{"compound": "a-SiO2 covered by AlCa", "method": "ML-r2SCAN meta-GGA", "remark": "a learned potential made the glass", "work per unit area to separate the interface without relaxation [J/m^2]": 2.19}
{"compound": "Mn4Nb5V10Re2Os3", "space_group": "I4/mmm", "method": "ML-r2SCAN meta-GGA", "formation enthalpy [eV per atom]": -0.27}